Estimated by a model fitted to DFT

rhombohedral boron subarsenide (10-11)/cubic barium fluoride (110) interface; ML-r2SCAN+rVV10; work of separation: 0.4 J/m2
orthorhombic Bi₂TeO₆(010)/orthorhombic tantalum(V) nitride (110) interface; ML-r2SCAN+rVV10; work of separation: 1.8 J/m2
boron nitride (110) (zinc blende type) covered by lanthanum(001); ML-r2SCAN+rVV10 (remark: this method failed its lab check); work of separation: 1.7 J/m2
orthorhombic hafnium monosilicide (001)/orthorhombic Sr₂SnS₄(010) interface; ML-r2SCAN+rVV10 (remark: this method failed a lab check: work of separation); work of separation: 1 J/m2
cubic molybdenum(100)/hexagonal zirconium monotelluride (11-20) interface; ML-r2SCAN+rVV10; work of separation: 3 J/m2
hexagonal niobium diselenide (0001)/hexagonal hafnium diboride (10-11) interface; ML-r2SCAN+rVV10; work of separation: 1.3 J/m2
tetragonal diplatinum silicide (100)/orthorhombic Ca₃Ti₂O₇(100) interface; ML-r2SCAN+rVV10 (remark: this method failed a lab check: work of separation); work of separation: 1.4 J/m2
orthorhombic thorium diselenide (101)/cubic calcium pyroniobate (110) interface; ML-r2SCAN+rVV10; work of separation: 0.4 J/m2
Ti-terminated Mn5Si3-structured pentatitanium trisilicide (10−11) covered by scandium(0001); ML-r2SCAN+rVV10 (remark: this method has passed no lab check, and failed one on pairs that react); work of separation: 3.2 J/m2
Fm-3m Ni(100) on Fm-3m Pd(110); ML-r2SCAN+rVV10; work of separation: 3.6 J/m2
cubic molybdenum(110)/tetragonal pentavanadium trisilicide (110) interface; ML-r2SCAN+rVV10; work of separation: 5 J/m2
tetragonal Ta₃B₂(111)/rhombohedral RbTbSe₂(10-11) interface; ML-r2SCAN+rVV10 (remark: this method failed a lab check: work of separation); work of separation: 1.3 J/m2